Machine-learning estimates, not calculations

{"formula": "4H-SiC", "sg": "P63mc", "case": "Ru_C-Mg_Si complex", "xc": "ML-estimated HSE06", "remark": "shallow levels aren't counted", "trap level Et − Ev (+2/+1) [eV]": 1.1}
{"formula": "wurtzite BeO", "sg": "P63mc", "case": "Ag on Be's site next to interstitial Na", "xc": "ML-predicted HSE06", "remark": "shallow levels aren't counted", "trap level Et − Ev (+1/0) [eV]": 1.86}
{"formula": "beta-Ga2O3", "case": "F_i-N_O complex", "xc": "ML-HSE06", "remark": "shallow levels aren't counted", "trap level Et − Ev (+1/0) [eV]": 1.6}
{"formula": "bixbyite In2O3", "sg": "Ia-3", "case": "Be on In's site next to interstitial O", "xc": "estimated HSE06", "remark": "shallow levels aren't counted", "trap level Et − Ev (0/-1) [eV]": 1.77}
{"formula": "α-Al2O3", "sg": "R-3c", "case": "Mg on Al's site next to Re on Al's site", "xc": "ML-HSE06", "remark": "shallow levels aren't counted", "trap level Et − Ev (+1/0) [eV]": 3.35}
{"formula": "zinc-blende Si0.5Ge0.5", "case": "complex of an interstitial H atom and Ge-site vanadium, compositionally ordered alloy", "xc": "ML-HSE06", "remark": "shallow levels aren't counted", "trap level Et − Ev (0/-2) [eV]": 1.04}
{"formula": "wurtzite GaN", "case": "Y_Ga-Mn_Ga complex", "xc": "surrogate HSE06", "remark": "shallow levels aren't counted", "trap level Et − Ev (+1/0) [eV]": 0.88}
{"formula": "argutite (GeO2)", "case": "Ti_Ge-P_O complex", "xc": "ML-estimated HSE06", "remark": "shallow levels aren't counted", "trap level Et − Ev (+3/+1) [eV]": 1.4}
{"formula": "diamond-cubic Ge", "case": "Cu_i-Cl_i complex", "xc": "ML-estimated HSE06", "remark": "shallow levels aren't counted", "trap level Et − Ev (+2/+1) [eV]": 0.35}
{"formula": "wurtzite AlN", "case": "v_Al-Mo_Al complex", "xc": "estimated HSE06", "remark": "shallow levels aren't counted", "trap level Et − Ev (+2/+1) [eV]": 1.31}
{"formula": "bixbyite Y2O3", "case": "Si_Y-Cu_Y complex", "xc": "ML-HSE06", "remark": "shallow levels aren't counted", "trap level Et − Ev (+1/0) [eV]": 1.5}
{"formula": "zinc-blende GaSb", "sg": "F-43m", "case": "P on Ga's site next to a vacancy of Sb", "xc": "ML-HSE06", "remark": "shallow levels aren't counted", "trap level Et − Ev (0/-1) [eV]": 0.46}
{"formula": "ordered Hf0.5Zr0.5O2", "sg": "Pc", "case": "F_i-Ta_Hf complex, compositionally ordered alloy", "xc": "ML-HSE06", "remark": "shallow levels aren't counted", "trap level Et − Ev (-4/-5) [eV]": 5.52}
{"formula": "BN", "sg": "F-43m", "case": "Mg_B-Ga_B complex", "xc": "surrogate HSE06", "remark": "shallow levels aren't counted", "trap level Et − Ev (+1/0) [eV]": 0.29}
{"formula": "InGaZnO4", "sg": "P2/m", "case": "N_O-As_Zn complex, compositionally ordered alloy", "xc": "estimated HSE06", "remark": "shallow levels aren't counted", "trap level Et − Ev (+1/0) [eV]": 2.48}
{"formula": "ZB GaAs", "case": "Si_Ga-F_As complex", "xc": "ML-HSE06", "remark": "shallow levels aren't counted", "trap level Et − Ev (+3/+1) [eV]": 0.33}